Output of a DFT surrogate (not simulated directly):

Ga4CuPSe3S in Cmcm, no. 63 | ML-HSE06 | estimated band gap with SOC 1.62 eV
ZnGa5Ni3Pt3 in P-3m1 | ML-r2SCAN | root mean square (RMS) electron velocity on the Fermi surface 7.26 ×10⁵ m/s
MgIrB4 in Pbam, no. 55 | ML-r2SCAN | DOS(E_F) 0.112 per eV per atom
Mg2VWO6 in P21/c, no. 14 | ML-r2SCAN+U shifted to the HSE06 gap | threshold energy for direct absorption of 1 per micrometer 1.45 eV
Ir4Cu5 in Fmmm, no. 69 | ML-r2SCAN | ε_2 at 2 eV excluding the intraband (Drude) term 29.1
MgPd3Ga2 in Pmc21 | ML-r2SCAN | imaginary part of the dielectric function at 633 nm 13.4
Pb2BiFeS5 in Pnma | ML-HSE06 | refraction index 3.08
C18H11BrN2S in P-1, no. 2 | ML-r2SCAN+rVV10 shifted to the HSE06 gap | ideal PCE at 0.5 μm absorber thickness (direct transitions only) 3.3 %